A fitted model's guesses for materials that may not exist

Calculations on amorphous B72Ca28 oxide with ML-r2SCAN meta-GGA (remark: a learned potential made the glass) yield a zero-frequency dielectric constant of 6.86.
Calculations on Co and Mg on each other's sites in MgCoTh in I41md (charge: 0) with ML-r2SCAN meta-GGA yield a close anti-site pair energy of 0.98 eV.
Calculations on ScCsO2 in Fddd with ML-HSE06 hybrid DFT yield an ε(0) of 11.5.
With ML-r2SCAN meta-GGA, we obtain for Mo3Co on amorphous HfO2 (remark: a learned potential made the glass; this method failed a lab check) an effective gate work function φm,eff of 3.92 eV.
With ML-HSE06 + SOC, we obtain for GaAs0.75P0.25/GaAs0.1875P0.8125 on GaP(110) (remark: this method failed a lab check) an Ec(GaAs0.1875P0.8125) - Ec(GaAs0.75P0.25) of 0.16 eV.
With ML-DFT (PBEsol), we obtain for Sr4NbTe2PdRh in P63mc a ρ(300 K) of 87 micro-ohm cm.
With ML-r2SCAN and r2SCAN+rVV10, we obtain for GaSiPSe in R3m an ε(0) of 9.1.
Calculations on amorphous Si70La30 oxynitride with 33% N with ML-r2SCAN meta-GGA (remark: a learned potential made the glass) yield a zero-frequency dielectric constant of 12.1.
Calculations on ZrZn2/InAlAs2 (001) with ML-r2SCAN with HSE06 band edges (remark: this method failed a lab check) yield an n-SBH of 0.44 eV.
Calculations on OsIn4Cd4Mg5Li2 in Cmme with ML-r2SCAN meta-GGA yield a free-carrier plasma frequency of 4.49 eV.
With ML-DD-RSH-CAM, we obtain for an O vacancy (V_O) in HfSiO4 in I41/a (remark: further charges may be stable) an ε(0/1−) − Ev of 7.03 eV.
Calculations on monolayer HfSe2 on ZrSiS with ML-r2SCAN+rVV10 with HSE06 band edges (remark: this method failed a lab check) yield an n-SBH of 0.28 eV.
Calculations on CsBa2Pu2ScO11 in Pc with ML-r2SCAN+U yield an effective hole mass of 6.5 m_0.
With ML-r2SCAN meta-GGA, we obtain for the (10-14) surface of Li6ScGa2 in R-3m a work function φ of 3.04 eV.
Calculations on the orthorhombic LaYO3 (100)/tetragonal InGaAs2 (100) [zincblende (110)] interface with ML-r2SCAN+rVV10 with HSE06 band edges yield an Ev(LaYO3) - Ev(InGaAs2) of -2.76 eV.
With ML-r2SCAN+U, we obtain for Nd2O3 in Ia-3 (remark: without LO-TO splitting) a highest Γ-point phonon frequency of 548 cm^-1.
Calculations on the (221) surface of Ag24Sb7AsS32 in Cm with ML-r2SCAN meta-GGA yield an E_surf of 0.26 J m⁻².
Calculations on KYbS2 in R-3m (at 300 K) with ML-r2SCAN meta-GGA yield an isotopically pure lattice thermal conductivity of 6.0 W/m-K.
With ML-r2SCAN+rVV10 with HSE06 band edges, we obtain for cubic SrTl (110) on cubic Rb2Se (110) (remark: this method failed a lab check) an n-SBH of 0.27 eV.
Calculations on Ni (111) bonded to TiO2-ended BaTiO3 (001) with ML-r2SCAN+rVV10 (remark: this method failed a lab check) yield an interface separation energy of 1.78 J m⁻².
Calculations on Gd2MgS4 in P63mc (at a temperature of 300 K) with ML-r2SCAN+rVV10 yield an isotopically pure lattice thermal conductivity of 4.0 W/m-K.
Calculations on ThAu2Br4Cl2 in P42/mnm with ML-r2SCAN+rVV10 yield an effective hole mass of 1.36 m_0.
Calculations on the C35H24N2O14Rh2(-111) surface in P-1 with ML-r2SCAN+rVV10 yield an E_surf of 0.20 J m⁻².
Calculations on SrBaSi in F-43m (temperature: 300) with ML-r2SCAN+rVV10 yield an isotopically pure average lattice thermal conductivity at 300 K (r2SCAN, BTE) of 3.7 W/m-K.
With ML-r2SCAN meta-GGA, we obtain for AlGa2CaON3 in P-3m1 (remark: without LO-TO splitting) a highest Γ-point phonon frequency of 767 cm^-1.
Calculations on amorphous Hf79W21 oxide with ML-r2SCAN meta-GGA (remark: a learned potential made the glass) yield a zero-frequency dielectric constant of 16.6.
Calculations on V2TiMg6Ca3O16 in C2 with ML-r2SCAN meta-GGA yield an ε(0) of 15.0.
Calculations on Tl2SiCdO4 in I-4 with ML-r2SCAN meta-GGA yield an effective hole mass of 1.50 m_0.
Calculations on TaMg2Cs3O6 in F-43m with ML-HSE06 hybrid DFT yield a predicted E_gap of 5.13 eV.
Calculations on amorphous Ni0.55Al0.32Si0.13 with ML-r2SCAN meta-GGA (remark: a learned potential made the glass; the modulus is about 15% above a fully relaxed glass's) yield an elastic modulus of 141 GPa.
With ML-r2SCAN+rVV10, we obtain for monolayer ZrNCl on Ti(0001) an unrelaxed work of separation W_sep of 1.57 J m⁻².
Calculations on PtNiY2 in Pmc21 with ML-r2SCAN meta-GGA yield a predicted E_gap of 0.00 eV.